Surrogate-model predictions for materials that may not exist

According to an ML model of a learned potential, amorphous Ge-Al-Sc-O-N (cation ratio Ge:Al:Sc = 63:34:3, N/(N+O) = 0.37) has a mass per unit volume of 3.71 g/cm3.
At the ML model of a learned potential level, amorphous Ge–Sb–Te–Se (6 at.% Ge, 7 at.% Sb, 78 at.% Te and 9 at.% Se) shows a mass per unit volume of 5.65 g/cm3.
At the ML model of a learned potential level, amorphous SiMgYOx (Si:Mg:Y = 58:23:19) shows a mass per unit volume of 3.03 g/cm3.
According to an ML model of a learned potential, amorphous Si61Al24La15 oxide has a mass per unit volume of 2.98 g/cm3.
At the ML model of a learned potential level, amorphous Ga18As4S78 shows a mass per unit volume of 2.55 g/cm3.
At the ML model of a learned potential level, amorphous Sb17As11Te72 shows a mass per unit volume of 5.92 g/cm3.
According to an ML model of a learned potential, amorphous Al–Sb–Se–S (2 at.% Al, 38 at.% Sb, 52 at.% Se and 8 at.% S) has a mass per unit volume of 5.00 g/cm3.
At the ML model of a learned potential level, amorphous Ga–Si–Se (14 at.% Ga, 25 at.% Si and 61 at.% Se) shows a mass per unit volume of 3.58 g/cm3.
At the ML model of a learned potential level, amorphous Si72Y28 oxynitride with 27% N shows a mass per unit volume of 3.37 g/cm3.
According to an ML model of a learned potential, amorphous gallium yttrium aluminum oxide (Ga0.57Y0.31Al0.12O1.5) has a mass per unit volume of 4.45 g/cm3.
At the ML model of a learned potential level, amorphous S96Al4 oxide shows a mass per unit volume of 2.91 g/cm3.
At the ML model of a learned potential level, amorphous Si39Al36La25 oxide shows a mass per unit volume of 3.62 g/cm3.